Machine-learning estimates, not calculations

formula & space group & case & method & remark & result \\
\hline
HfZrO4 & Pc & substitutional gallium on the hafnium sublattice next to interstitial oxygen, an ordered alloy & surrogate HSE06 & shallow levels aren't counted & location of ε(+2/+1) above the valence band edge 0.65 eV \\
monoclinic HfO2 & P21/c & complex of a Fe_Hf substitution and a Cu_i interstitial & estimated HSE06 & shallow levels aren't counted & -1/-3 ionization level above the VBM 5.38 eV \\